At the ML-HSE06 level, a (001)-oriented surface of double perovskite Ca2NiWO6 (from the bulk band edges) shows an ionization potential of 5.3 eV.
According to ML-HSE06, a (102)-oriented surface of tetragonal LaMnO4 (I41/amd) (from the bulk band edges) has an ionization potential of 7.1 eV.
At the ML-HSE06 level, a (110)-oriented surface of chalcopyrite ZnSiSb2 (from the bulk band edges) shows an ionization potential of 4.8 eV.
According to ML-r²SCAN, a (100)-oriented surface of monoclinic SnIrTe (P21/c) (from the bulk band edges) has an ionization potential of 5.0 eV.
According to ML-r²SCAN, a (011)-oriented surface of orthorhombic LiCrSnS4 (Imma) (from the bulk band edges) has an ionization potential of 5.6 eV.
At the ML-r²SCAN level, a (11-2)-oriented surface of monoclinic SrSn(AsO4)2 (C2/m) (from the bulk band edges) shows an ionization potential of 8.1 eV.
At the ML-HSE06 level, the (211) surface of Sr2FeRuO6 (Fm-3m) (from the bulk band edges) shows an ionization potential of 6.4 eV.
At the ML-HSE06 level, a (010)-oriented surface of orthorhombic HfW2O5 (Cmcm) (from the bulk band edges) shows an ionization potential of 5.5 eV.
According to ML-HSE06, a (10-1)-oriented surface of monoclinic C13H14Cl2N2Cd (P21/m) (from the bulk band edges) has an ionization potential of 6.8 eV.
At the ML-r²SCAN level, the (2-12) surface of Cs8Mg3Zn3F20 (P1) (from the bulk band edges) shows an ionization potential of 6.5 eV.
At the ML-r²SCAN+rVV10 level, a (100)-oriented surface of monoclinic Na3GeTe3 (P21/c) (from the bulk band edges) shows an ionization potential of 4.4 eV.
According to ML-r²SCAN+rVV10, a (110)-oriented surface of tetragonal SrZnS2 (P42/mnm) (from the bulk band edges) has an ionization potential of 4.8 eV.
According to ML-r²SCAN, a (111)-oriented surface of tetragonal PbAl2S4 (I422) (from the bulk band edges) has an ionization potential of 6.5 eV.
At the ML-HSE06 level, the (100) surface of K2VO2(AsO4) (C2/m) (from the bulk band edges) shows an ionization potential of 6.6 eV.
At the ML-r²SCAN+U level, a (001)-oriented surface of orthorhombic Bi2CoO4 (Pnma) (from the bulk band edges) shows an ionization potential of 4.9 eV.
At the ML-r²SCAN level, a (010)-oriented surface of orthorhombic CaYCuTe3 (Cmcm) (from the bulk band edges) shows an ionization potential of 3.5 eV.
According to ML-HSE06, a (123)-oriented surface of orthorhombic AgMnAuO4 (Imma) (from the bulk band edges) has an ionization potential of 6.5 eV.
According to ML-HSE06, a (10-1)-oriented surface of monoclinic Na2Zn3(SeO3)4 (C2/c) (from the bulk band edges) has an ionization potential of 7.3 eV.
At the ML-HSE06 level, the (0001) surface of BaSr2Ta2O8 (R-3m) (from the bulk band edges) shows an ionization potential of 5.5 eV.
According to ML-HSE06, the (100) surface of GaCrTaO6 (P42nm) (from the bulk band edges) has an ionization potential of 8.2 eV.
According to ML-r²SCAN, the (101) surface of Ba2WO5 (Pnma) (from the bulk band edges) has an ionization potential of 4.9 eV.
At the ML-r²SCAN level, a (110)-oriented surface of orthorhombic Ni2CdGeS4 (Pmn21) (from the bulk band edges) shows an ionization potential of 5.0 eV.
According to ML-r²SCAN, a (12-38)-oriented surface of rhombohedral Ca2BN2Br (R-3m) (from the bulk band edges) has an ionization potential of 4.8 eV.
At the ML-HSE06 level, the (001) surface of C14H16Ag2F6N6O8S2 (C2/m) (from the bulk band edges) shows an ionization potential of 6.2 eV.